Surrogate-model predictions

sapphire (alumina), Ni<sub>i</sub>–In<sub>Al</sub> pair by ML-predicted HSE06 (remark: shallow levels aren't counted) → transition level above valence band (+2/+1) 2.78 eV
diamond cubic Si [Fd-3m], Au on Si's site next to interstitial Cu by surrogate HSE06 → binding energy (positive if they attract) (between neutral defects) 1.22 eV
HfO2 [Pca21], P migration by the vacancy mechanism, polar orthorhombic, on O's site, paired with a vacancy of O, charge +3 by estimated HSE06 → migration barrier 1.72 eV
wurtzite gallium nitride, Y<sub>Ga</sub>–Mn<sub>Ga</sub> pair by estimated HSE06 → binding energy (positive if they attract) (Mn_Ga(+2) + Y_Ga(0) → Mn_Ga–Y_Ga(+2)) 0.22 eV
hexagonal silicon carbide [P6<sub>3</sub>mc], Fe–vacancy pair moving on the Si sublattice, 4H, 1- charge state by surrogate r2SCAN → migration barrier 3.54 eV
2H-WSe2 [P63/mmc], As on W's site next to O on Se's site by estimated HSE06 (remark: shallow levels aren't counted) → transition level below conduction band (0/-1) 1.23 eV
wurtzite AlN [P63mc], Sn on Al's site next to Ti on Al's site by estimated HSE06 → binding energy (positive if they attract) (Fermi level at mid-gap) -0.53 eV